Formula	Space group	Case	Functional	Remark	Trap level Et − Ev (+/0) [eV]
platinic oxide	#58	C_O	ML-HSE06 hybrid DFT	further charges may be stable	0.60
aluminum(III) oxide	#167	Au_Al	ML-r2SCAN meta-GGA	further charges may be stable	2.03
CaSnF6	#225	N_Sn	ML-r2SCAN with HSE06 band edges	further charges may be stable	3.14
C28H16Cu2FeN12	#2	O_N	ML-r2SCAN+rVV10 with HSE06 band edges	further charges may be stable	1.72
Na2Al2Se3S	#5	Ti_Al	ML-r2SCAN+rVV10 with HSE06 band edges	further charges may be stable	1.83
SmLiSe2	#19	Tb_Li	ML-r2SCAN with HSE06 band edges	further charges may be stable; 4f levels left out	2.35
ordered Hf0.75Zr0.25S2	#1	N_S	ML-HSE06 hybrid DFT	further charges may be stable	0.09
RaBaWO5	#12	Ba_Ra	ML-DD-RSH-CAM	further charges may be stable	1.71
ordered Sr1.5Ca0.5Si	#6	F_Si	ML-r2SCAN with HSE06 band edges	further charges may be stable	0.73
Dy2OSe2	#14	O_Se	ML-r2SCAN with HSE06 band edges	further charges may be stable; 4f levels left out	0.10
lithium hexafluoroarsenate(V)	#148	O_F	ML-DD-RSH-CAM	further charges may be stable	4.90
Er3B5O12	#53	Mg_Er	ML-DD-RSH-CAM	further charges may be stable; 4f levels left out	0.73
AgGaSiTe4	#82	Si_Ga	ML-HSE06 hybrid DFT	further charges may be stable	1.39
TaON	P21/c	W on Ta's site	ML-r2SCAN with HSE06 band edges	further charges may be stable	2.51
Ba3CeCrS6	#167	V_Cr	ML-DD-RSH-CAM	further charges may be stable	0.80
MgGaF5	#20	Cl_F	ML-HSE06 hybrid DFT	further charges may be stable	1.95
CaFeC2	#9	Ca_i	ML-r2SCAN with HSE06 band edges	further charges may be stable	0.95
Cd2OSe	#122	In_Cd	ML-HSE06 hybrid DFT	further charges may be stable	0.80
Ga3InSn2Se8	#12	Sb_Sn	ML-HSE06 hybrid DFT	further charges may be stable	1.10
anhydrous calcium sulfate	#62	O_i	ML-DD-RSH-CAM	further charges may be stable	3.02
BeSiAs2	I-42d	Al on Be's site	ML-r2SCAN with HSE06 band edges	further charges may be stable	1.60
K2ZnSb(SH)S3	#2	Br_S	ML-HSE06 hybrid DFT	further charges may be stable	2.01
TlNaS2	R-3m	S vacancy	ML-DD-RSH-CAM	further charges may be stable	1.62
Zr2Pt2GaSb	#122	Se_Sb	ML-HSE06 hybrid DFT	further charges may be stable	1.35